Estimates, from a fitted model

For each compound: ML-estimated a lattice parameter [ångströms]; ML-estimated formation enthalpy [eV per atom]
Rh0.9Te0.1 (P63/mmc) | 7.32 -0.06
tetragonal Mo0.8036Ti0.0164Hf0.1As1.08 (P4/mmm) | 5.754 -0.39
tetragonal BaSmPO (P4/nmm) | 4.462 -2.4
cubic PdCo3C (Pm-3m) | 3.608 0.03
cubic PbMn2Al (F-43m) | 5.802 -0.05
SrZnSi (P63/mmc) | 4.280 -0.45
HfAl0.93Cu1.07 (P63/mmc) | 4.926 -0.41
cubic Ru4BaSi12 (Im-3) | 7.66 -0.44
tetragonal CoNbTiTe6 (P4_2/mnm) | 4.983 -0.51
cubic Na15Si4 (I-43d) | 10.24 -0.08
hexagonal PrTe2Ag9 (P6_3/mmc) | 6.85 -0.30
cubic SnNbIr2 (Fm-3m) | 5.901 -0.40
tetragonal N5H4BTi4 (I4_1/a) | 6.75 -1.1
tetragonal Nd2Co2Au (P4/mbm) | 7.06 -0.36
cubic HgLi2C4N4 (Fd-3m) | 11.15 0.09
cubic ScCd0.85Ni0.15 (Pm-3m) | 3.715 -0.38
tetragonal MgLaPO (P4/nmm) | 4.113 -2.3
cubic AgCo3N (Pm-3m) | 3.746 0.07
trigonal Ti2Mn3TeIr3O14 (P321) | 7.99 -1.8
Zn10RuI3 (P63/mmc) | 8.42 -0.33
hexagonal Zr0.95Ti0.05B2 (P6/mmm) | 3.197 -1.1
cubic Cs15Ge4 (I-43d) | 11.04 -0.16
tetragonal Pr2SeS2 (I4/mmm) | 4.643 -2.4
rhombohedral Ni7Te6I2O18 (R-3) | 8.46 -1.1
cubic YH1.615Cl0.285 (Fm-3m) | 4.743 -1.0
La0.34Y0.66 (R-3m) | 4.094 -0.06
tetragonal LuBPd (P4/nmm) | 5.527 -0.73
hexagonal Pd2In5 (P6_3/mmc) | 9.11 -0.43
cubic RhLi3 (Fm-3m) | 5.349 -0.10
tetragonal Ba2Mg0.2Ca0.8WO6 (I4/m) | 6.39 -3.1
tetragonal In2RbAs2 (P4/nmm) | 4.462 -0.43
Y0.89Ce0.11Ni3 (R-3m) | 5.226 -0.39